# Predictions of a model fitted to DFT for possibly hypothetical materials (not first-principles results)

Se3Pt2Ga3 (space group P-62m) | ML-r²SCAN | imaginary part of the interband dielectric function at 2 eV: 8
Mg8NiCu2 (space group C2/m) | ML-r²SCAN | imaginary part of the interband dielectric function at 2 eV: 20
ZrTaPt6 (space group P-6m2) | ML-r²SCAN | imaginary part of the interband dielectric function at 2 eV: 27
In2GaGe3 (space group Pmm2) | ML-r²SCAN | imaginary part of the interband dielectric function at 2 eV: 26